Estimates from a network trained on simulations for known or invented materials

With ML-r²SCAN, we obtain for a crystalline IrTa electrode on a-HfO2, with 7 interfacial O atoms per nm² (remark: a learned potential made the glass; this method failed a lab check) a gate electrode EWF of 4.73 eV.
With ML-r²SCAN, we obtain for a largely disordered AlCa electrode on a-SiO2 (remark: a learned potential made the glass; this method failed a lab check) a gate electrode EWF of 2.93 eV.
Calculations on a crystalline Sc3Ir electrode on a-HfO2 with ML-r²SCAN (remark: a learned potential made the glass; this method failed a lab check) yield a gate electrode EWF of 3.42 eV.
Calculations on PtTl on amorphous Al2O3 with ML-r²SCAN (remark: a learned potential made the glass; this method failed a lab check) yield a gate electrode EWF of 4.10 eV.
With ML-r²SCAN, we obtain for largely disordered IrSr on amorphous Al2O3 (remark: a learned potential made the glass; this method failed a lab check) a gate electrode EWF of 3.27 eV.
With ML-r²SCAN, we obtain for a Pt3Si electrode on a-Al2O3, with 7 interfacial O atoms per nm² (remark: a learned potential made the glass; this method failed a lab check) a gate electrode EWF of 6.08 eV.
With ML-r²SCAN, we obtain for a Sr electrode on a-Al2O3 (remark: a learned potential made the glass; this method failed a lab check) a gate electrode EWF of 3.28 eV.
With ML-r²SCAN, we obtain for AuLa on amorphous HfSiO4 (remark: a learned potential made the glass; this method failed a lab check) a gate electrode EWF of 3.76 eV.
Calculations on a CuNi electrode on a-Al2O3 with ML-r²SCAN (remark: a learned potential made the glass; this method failed a lab check) yield a gate electrode EWF of 4.28 eV.
With ML-r²SCAN, we obtain for crystalline NbRu on amorphous Al2O3 with 7 O/nm² between them (remark: a learned potential made the glass; this method failed a lab check) a gate electrode EWF of 4.69 eV.
With ML-r²SCAN, we obtain for a Pt3Fe electrode on a-SiO2 (remark: a learned potential made the glass; this method failed a lab check) a gate electrode EWF of 4.99 eV.
Calculations on Mo3Ti on amorphous HfO2 with ML-r²SCAN (remark: a learned potential made the glass; this method failed a lab check) yield a gate electrode EWF of 3.78 eV.
Calculations on a NiCr electrode on a-HfO2 with ML-r²SCAN (remark: a learned potential made the glass; this method failed a lab check) yield a gate electrode EWF of 4.14 eV.
Calculations on a crystalline Zr3NbN4 electrode on a-ZrO2 with ML-r²SCAN (remark: a learned potential made the glass; this method failed a lab check) yield a gate electrode EWF of 3.48 eV.
With ML-r²SCAN, we obtain for AgSi on amorphous Al2O3 (remark: a learned potential made the glass; this method failed a lab check) a gate electrode EWF of 4.13 eV.
Calculations on a crystalline AgMo electrode on a-ZrO2 with ML-r²SCAN (remark: a learned potential made the glass; this method failed a lab check) yield a gate electrode EWF of 3.88 eV.